| Crystal | Space group | Case | Functional | Ionisation energy [eV] |
|---|---|---|---|---|
| (101) orthorhombic La2ZnS4 surface | Pnma | - | ML-DFT-r2SCAN | 5.53 |
| Cu2CdSi3S8 | R-3m | (11-23) surface | ML-DFT-r2SCAN | 5.41 |